Estimated by a model fitted to DFT

rutile SnO2, P on Sn's site next to Zn on Sn's site | estimated HSE06 | binding energy for all-neutral constituents: 2.97 eV
rhombohedral LaAlO3 in R-3c, Hf_Al-Zn_Al pair | estimated HSE06 | binding energy with the Fermi level at the conduction band's bottom: 0.27 eV
4H-SiC, complex of a vacant Si site and Sn at a site normally held by C at nearest-neighbour separation | ML-estimated HSE06 | binding energy at E_F = the valence band's top: 4.95 eV
C in Fd-3m, vacancy-mediated Cd diffusion, diamond-cubic, on C's site, paired with a vacancy of C, charge 0 | ML-r2SCAN | energy barrier for diffusion (excluding formation): 8.6 eV